Output of a DFT surrogate for known or invented materials

We ran ML-r2SCAN on Sr3ZrSe5 (P21/c) and found that its electronic permittivity by r2SCAN is 6.5.
When Cs2Nd6Al2Ni2Se15 (P21/c) is calculated with ML-HSE06, the electronic permittivity is 6.3.
When FrIn5S8 (C2/m) is calculated with ML-HSE06, the electronic permittivity is 6.1.
When Ba2ZnAs2 (Pnma) is calculated with ML-r2SCAN, the electronic permittivity by r2SCAN is 9.
We ran ML-r2SCAN on La4SnSi2O9F6 (Cmcm) and found that its electronic permittivity is 3.1.
We ran ML-r2SCAN and r2SCAN+rVV10 on Cs2S (Pnma) and found that its electronic permittivity is 3.7.
When Sn5Bi6As4Se8S12 (R-3m) is calculated with ML-r2SCAN, the electronic permittivity by r2SCAN is 16.
We ran ML-r2SCAN+U and HSE06 on K3Ta2VP3O15 (P21) and found that its electronic permittivity is 2.9.
We ran ML-HSE06 on Tl3ReO5 (Cmcm) and found that its electronic permittivity is 4.6.
When NaTaV2Te2O12 (P4/nmm) is calculated with ML-r2SCAN, the electronic permittivity is 4.7.
When IrSb2C3O3F13 (P-1) is calculated with ML-HSE06, the electronic permittivity is 2.2.
We ran ML-HSE06, on the structure from r2SCAN on Cu3TaO4 (I23) and found that its electronic permittivity is 4.8.
When Ba6Mg2SiGeN8 (P-1) is calculated with ML-r2SCAN, the electronic permittivity is 5.9.
We ran ML-r2SCAN and r2SCAN+rVV10 on Sr3Sn2S7 (P21/c) and found that its electronic permittivity is 4.9.
We ran ML-HSE06 on nickel difluoride (NiF2) (P21/c) and found that its electronic permittivity is 2.5.
We ran ML-r2SCAN on MgHfGe3O9 (P-1) and found that its electronic permittivity by r2SCAN is 3.8.
When Ba8Zr8TiPd2O30 (I-4) is calculated with ML-HSE06, the electronic permittivity is 4.8.
We ran ML-r2SCAN on BiLaO3 (R-3) and found that its electronic permittivity by r2SCAN is 4.8.
When KCuO (I4/mmm) is calculated with ML-r2SCAN, the electronic permittivity is 3.6.
We ran ML-r2SCAN on LuBO3 (R-3c) and found that its electronic permittivity by r2SCAN is 3.3.
We ran ML-HSE06, on the structure from r2SCAN on Ba7SrMg4N8 (I4/mmm) and found that its electronic permittivity is 6.0.
We ran ML-r2SCAN on CsMgBi (P4/nmm) and found that its electronic permittivity is 8.0.
We ran ML-HSE06, on the structure from r2SCAN+U on strontium chromite (SrCrO3) (P21/c) and found that its electronic permittivity is 5.5.
When MoGeP3O11 (R-3c) is calculated with ML-HSE06, the electronic permittivity is 2.8.